Crystal  Symmetry  System  Method  Remark  Result
Zr2SnGeF12  Ima2  interstitial Sn, in the growth that favours it most  ML-r2SCAN with HSE06 band edges  further charges may be stable  formation energy with the Fermi level at midgap 1.79 eV
Pr$_3$SbO$_7$  Cmcm  -  ML-r2SCANh  without LO-TO splitting  ω$_{max}$(Γ) 758 cm⁻¹
LaNiB2Mo6Ir6  P-4m2  neutral Ir vacancy, Ir-rich  ML-DFT-r2SCAN  -  E$_{form}$ 2.48 eV
PbTiO3/PbHf0.25Ge0.75O3 on CaHfO3(001)  -  -  an ML model of a dielectric-dependent hybrid + SOC  this method failed a lab check  valence band offset E$_v$(PbTiO$_3$) − E$_v$(PbHf$_{0.25}$Ge$_{0.75}$O$_3$) 0.34 eV
Tl(0001) on Nb2O5(110) (B-type pentoxide structure)  -  -  ML-r2SCAN+rVV10 with HSE06 band edges  -  barrier height Φ$_{Bn}$ 0.93 eV
La2NiCuGe4  Amm2  (100) surface  ML-DFT-r2SCAN  -  surface formation energy 1.10 J m⁻²
1L-ZrNCl in contact with titanium ditelluride  -  -  ML-r2SCAN+rVV10  -  unrelaxed interfacial cleavage energy 0.22 J m⁻²
nickel monoaluminide (110) deposited on cadmium fluoride (110) (fluorite type)  -  -  ML-r2SCAN+rVV10  this method failed a lab check  interfacial work of separation 1.37 J m⁻²
RbCO$_2$N$_5$  Cc  -  ML-DFT-r2SCAN  -  electronic contribution to the dielectric constant 2.47
BAsO4  P3121  C on As's site  ML-DFT-HSE06  further charges may be stable  E(1-/0) - E$_{VBM}$ 1.80 eV
C$_7$H$_{11}$LaN$_{10}$O$_6$  I2$_1$2$_1$2$_1$  -  ML-DFT-HSE06  -  estimated E$_g$ 5.23 eV
ZnMoO$_4$  C2/m  (110) surface plane, from the bulk band edges  ML-DFT-HSE06  -  E$_{vac}$ − E$_{VBM}$ 8.08 eV
CsSmP2S6  P21  -  ML-DFT-HSE06  4f levels left out  estimated E$_g$ 3.63 eV
P63/mmc Na3Sb(10-10) on Pnma Mg2SiO4(100)  -  -  ML-r2SCAN+rVV10 with HSE06 band edges  -  valence band offset E$_v$(Na$_3$Sb) − E$_v$(Mg$_2$SiO$_4$) 3.94 eV
CuZn$_2$AlTe$_4$  I$\bar{4}$2m  Co at the Zn position (CoZn), in the growth regime where the defect forms most readily  ML-r2SCAN+rVV10 with HSE06 band edges  further charges may be stable  formation energy with the Fermi level at midgap 0.31 eV
Nb$_4$As$_3$  I$\bar{4}$3d  -  ML-DFT-r2SCAN  -  modulus of elasticity in shear 77 GPa
rhenium diboride on a 6H-SiC(000$\bar{1}$) substrate  -  -  ML-r2SCAN with HSE06 band edges  this method failed a lab check  barrier height Φ$_{Bn}$ 0.87 eV
Dy2ScB  I41/acd  -  ML-r2SCAN+rVV10  -  formation energy from the elements -0.17 eV atom⁻¹
HgCdTe$_2$  P$\bar{4}$m2  Li at the Hg position (LiHg)  ML-DFT-HSE06  further charges may be stable  E(1-/0) - E$_{VBM}$ 0.03 eV
Sc5PtCu2  I4/mcm  -  ML-DFT-r2SCAN  -  estimated E$_g$ 0.00 eV
sodium(110) deposited on scandium oxide (110) (bixbyite type)  -  -  ML-r2SCAN+rVV10 with HSE06 band edges  -  barrier height Φ$_{Bn}$ 1.24 eV
Zr$_6$NiSn$_2$  P$\bar{6}$2m  -  ML-DFT-r2SCAN  -  formation energy from the elements -0.48 eV atom⁻¹
niobium(110) deposited on yttrium orthosilicate (001) (X2 oxyorthosilicate type)  -  -  ML-r2SCAN+rVV10 with HSE06 band edges  -  barrier height Φ$_{Bn}$ 2.40 eV
Mg$_2$Cd$_3$OS$_4$  P2$_1$  (10$\bar{2}$) surface plane  ML-DFT-r2SCAN  -  surface formation energy 0.57 J m⁻²
a-(In$_2$O$_3$)$_{0.258}$(SnO$_2$)$_{0.453}$(ZnO)$_{0.289}$  -  -  ML-r2SCAN+rVV10  a learned potential made the glass  energy of formation -1.73 eV atom⁻¹
amorphous 30.6La$_2$O$_3$·50.7SiO$_2$·18.7Y$_2$O$_3$  -  -  ML-DFT-r2SCAN  a learned potential made the glass  ΔE$_f$ -3.47 eV atom⁻¹
AgGa$_2$PS$_2$  I$\bar{4}$m2  -  ML-r2SCAN+rVV10, quasi-harmonic to first order  -  r²SCAN orientation-averaged coefficient of linear thermal expansion at 300 K 5.2 ppm/°C
MgPd2P  Pnma  -  ML-DFT-r2SCAN  -  ρ(300 K) 51 μΩ·cm
CoOs$_2$O$_{12}$  C2  -  ML-r2SCAN+U+rVV10  -  estimated E$_g$ 1.46 eV
gallium antimonide/In$_{0.3125}$Al$_{0.625}$Ga$_{0.0625}$Sb heterojunction, pseudomorphic on InAs(001)  -  -  ML-HSE06 + SOC  this method failed a lab check  valence band offset E$_v$(GaSb) − E$_v$(In$_{0.3125}$Al$_{0.625}$Ga$_{0.0625}$Sb) 0.17 eV
MgScAl$_2$Ag$_6$Au$_6$  P4/mmm  -  ML-DFT-r2SCAN  -  estimated E$_g$ 0.00 eV
La0.5Bi0.5Al0.25Sc0.75O3/LaGa0.5Sc0.5O3 on NaNbO3(001)  -  -  an ML model of a dielectric-dependent hybrid + SOC  this method failed a lab check  conduction band offset E$_c$(LaGa$_{0.5}$Sc$_{0.5}$O$_3$) − E$_c$(La$_{0.5}$Bi$_{0.5}$Al$_{0.25}$Sc$_{0.75}$O$_3$) 2.10 eV